Surrogate-model predictions

As-vacancy-assisted migration of As-site F in aluminium arsenide (charge state +3) was studied in surrogate DFT-r2SCAN, where its migration barrier equals 2.34 eV.

Within surrogate DFT-HSE06, Pt on Si's site next to interstitial vanadium (V, which isn't a vacancy) in diamond cubic Si (Fd-3m) is found to have a binding energy (positive if they attract) (Pt_Si(-1) + vanadium_i(+1) → Pt_Si–vanadium_i(0)) of 1.47 eV.

Within estimated DFT-HSE06, Na on Si's site next to Na on Si's site in Si2N2O (Cmc21) is found to have a binding energy (positive if they attract) (Na_Si(-3) + Na_Si(-2) → Na_Si–Na_Si(-5)) of -1.44 eV.

The Na-Ca pair (NaHf–CaHf) in monoclinic hafnium dioxide (P21/c, monoclinic) was studied in surrogate DFT-HSE06, where its binding energy (positive if they attract) (between neutral defects) equals 1.13 eV.

Within estimated DFT-HSE06, the Cu-Sr pair (Cu_i–Sr_Si) in quartz (silicon dioxide) (P3221, trigonal) (remark: shallow levels aren't counted) is found to have a transition level above valence band (0/-1) of 2.92 eV.

Within surrogate DFT-r2SCAN, W diffusing interstitially in gallium(III) arsenide (charge state +4) is found to have a migration barrier of 1.73 eV.

Within ML-predicted DFT-HSE06, C-vacancy-assisted migration of C-site As in diamond-cubic carbon (charge state -1) is found to have a migration barrier of 8.45 eV.

Within ML-predicted DFT-HSE06, Be migration by the interstitial mechanism in Cu2O (Pn-3m) (cuprite, charge +2) is found to have a migration barrier of 0.65 eV.

Within ML-DFT-HSE06, Ta diffusing interstitially in fluorite-type calcium difluoride (charge state +2) is found to have a migration barrier of 2.45 eV.

The Cu-Na pair (Cu_i–Na_Ga) in gallium(III) phosphide was studied in ML-DFT-HSE06, where its binding energy (positive if they attract) (Fermi level at the conduction band's bottom) equals 0.58 eV.

The Re-N pair (ReAl–NAl) in aluminium nitride was studied in ML-predicted DFT-HSE06, where its binding energy (positive if they attract) (between neutral defects) equals 2.34 eV.

Within ML-estimated DFT-HSE06, the S-Ca pair (SO–CaMg) in magnesia is found to have a binding energy (positive if they attract) (Ca_Mg(0) + S_O(0) → Ca_Mg–S_O(0)) of -0.06 eV.

Within estimated DFT-HSE06, C on Sn's site next to Sb on Sn's site in rutile SnO2 (P42/mnm) is found to have a binding energy (positive if they attract) (between neutral defects) of 0.31 eV.

The F-Na pair (F_i–Na_Zn) in zinc(II) oxide was studied in ML-predicted DFT-HSE06, where its binding energy (positive if they attract) (Na_Zn(-1) + F_i(0) → Na_Zn–F_i(-1)) equals 0.74 eV.

Within surrogate DFT-HSE06, the Cu-Ge pair (Cu_i–Ge_Ga) in gallium(III) nitride is found to have a binding energy (positive if they attract) (Ge_Ga(+1) + Cu_i(-1) → Ge_Ga–Cu_i(0)) of 0.78 eV.

Within ML-estimated DFT-r2SCAN, Te diffusing interstitially in zinc-blende ZnS (charge state +1) is found to have a migration barrier of 0.74 eV.